tetragonal SnPtRhSc in I4̄m2
functional: ML-r2SCAN
formation energy: -0.95 eV/atom

TiNbFeBr4Cl8 in Cmcm
functional: ML-r²SCAN+rVV10
formation energy: -1.35 eV/atom

orthorhombic Al₄CaS₇ in Pmn2₁
functional: ML-r2SCAN
formation energy: -1.42 eV/atom

tetragonal NiMnScMg₂BTe₅ in I4/mmm
functional: ML-r²SCAN+rVV10
formation energy: -0.65 eV/atom

K3In3Ga2Sb13N in Imm2
functional: ML-r²SCAN+rVV10
formation energy: -0.24 eV/atom

cubic CdCu₂₂Ca₆ in Fm3̄m
functional: ML-r2SCAN
formation energy: -0.07 eV/atom

rhombohedral In₇Si₂ in R3̄m
functional: ML-PBEsol
formation energy: 0.07 eV/atom

monoclinic RhY₄Sb in P2₁/m
functional: ML-r²SCAN+rVV10
formation energy: -0.76 eV/atom

orthorhombic Zn₃VSi₈ in Imm2
functional: ML-r²SCAN+rVV10
formation energy: 0.06 eV/atom

trigonal Pt₂HgP₃ in P3̄m1
functional: ML-r²SCAN+rVV10
formation energy: -0.37 eV/atom

orthorhombic ScMoPd₆ in Amm2
functional: ML-r2SCAN
formation energy: -0.41 eV/atom

cubic ordered Sr₀.₅Ca₀.₅In₀.₅Al₀.₅ in F4̄3m
functional: ML-r2SCAN
formation energy: -0.34 eV/atom

orthorhombic SnZrMgO₄ in Pnma
functional: ML-r²SCAN+U
formation energy: -2.79 eV/atom

hexagonal Pd₂LaLi₃ in P6/mmm
functional: ML-r2SCAN
formation energy: -0.46 eV/atom

monoclinic PdTeS in C2/m
functional: ML-r2SCAN
formation energy: -0.29 eV/atom

K8AuO3 in R-3m
functional: ML-r²SCAN+rVV10
formation energy: -0.91 eV/atom

Sr8Y5Sn4N3 in I41/amd
functional: ML-r2SCAN
formation energy: -0.94 eV/atom

triclinic Nd₄C₃O₄ in P1̄
functional: ML-HSE06
formation energy: -2.11 eV/atom

BiGaSe3 in P6322
functional: ML-r²SCAN+rVV10
formation energy: -0.50 eV/atom

orthorhombic Mo₂Ni₂₈CrTa in Cmcm
functional: ML-r2SCAN
formation energy: -0.02 eV/atom

tetragonal RhCuY in P4/mmm
functional: ML-r2SCAN
formation energy: -0.49 eV/atom

tetragonal SnTl₂Br₆ in I4/m
functional: ML-r²SCAN+rVV10
formation energy: -0.89 eV/atom

monoclinic Tm₁₂BSb₂Cl₃O₂₁ in P2₁/c
functional: ML-r2SCAN
formation energy: -3.42 eV/atom

Mg7Fe2O9 in C2/m
functional: ML-HSE06
formation energy: -2.54 eV/atom